Surrogate-model predictions

Q: What does estimated r²SCAN+rVV10 give for Ir(111) on YTaO4(−111) (M′-fergusonite structure) (remark: this method failed a lab check: a work of adhesion's change between two substrates)?
A: The ideal work of separation is 1.28 J/m^2.

Q: What does estimated r²SCAN+rVV10 give for Pnma MgB4(101) on P42/mnm TiO2(100)?
A: The ideal work of separation is 1.77 J/m^2.

Task: estimate the estimated r²SCAN+rVV10 result for CaCu5-type YCo5(10-10)/trigonal SnSe2(0001) (remark: this method failed a lab check: work of separation).
Answer: ideal work of separation 2.79 J/m^2

Q: What does estimated r²SCAN+rVV10 give for fcc Co(111)/c-BN(111)B (remark: this method failed a lab check: work of separation)?
A: The ideal work of separation is 3.13 J/m^2.

Q: What does estimated r²SCAN+rVV10 give for cubic AuZn(111)/cubic C(111) (remark: this method failed a lab check: work of separation)?
A: The ideal work of separation is 2.53 J/m^2.

Task: estimate the estimated r²SCAN+rVV10 result for hexagonal YGa2(0001)/tetragonal BaHfN2(001) (remark: this method failed a lab check: work of separation).
Answer: ideal work of separation 1.21 J/m^2

Q: What does estimated r²SCAN+rVV10 give for Fm-3m Au(100) on Pnma TiB(001)?
A: The ideal work of separation is 3.51 J/m^2.

Task: estimate the estimated r²SCAN+rVV10 result for MgSiN2(100) with a Zr(0001) overlayer (remark: this method failed its lab check).
Answer: ideal work of separation 2.75 J/m^2

Task: estimate the estimated r²SCAN+rVV10 result for rhombohedral LaCuO3(11-20)/α-Ti3AlC2(0001).
Answer: ideal work of separation 7.44 J/m^2

Q: What does estimated r²SCAN+rVV10 give for cubic YZn(100)/cubic SrCl2(111) (remark: this method failed a lab check: work of separation)?
A: The ideal work of separation is 0.48 J/m^2.

Task: estimate the estimated r²SCAN+rVV10 result for cubic Cu3NbS4(100)/rhombohedral PrAlO3(01-12).
Answer: ideal work of separation 1.25 J/m^2

Q: What does estimated r²SCAN+rVV10 give for hexagonal Co(0001)/cubic Nb3Ge(111)?
A: The ideal work of separation is 3.64 J/m^2.

Task: estimate the estimated r²SCAN+rVV10 result for orthorhombic V3B4(001)/cubic PbSe(100) (remark: this method failed a lab check: work of separation).
Answer: ideal work of separation 2.13 J/m^2

Task: estimate the estimated r²SCAN+rVV10 result for orthorhombic IrGe(001)/trigonal Ag2F(10-10).
Answer: ideal work of separation 2.2 J/m^2

Q: What does estimated r²SCAN+rVV10 give for fcc Pd(111)/cubic AlAs(100) (remark: this method failed a lab check: work of separation)?
A: The ideal work of separation is 3.24 J/m^2.

Q: What does estimated r²SCAN+rVV10 give for tetragonal YSi2(001)/cubic CoSi(100)?
A: The ideal work of separation is 2.55 J/m^2.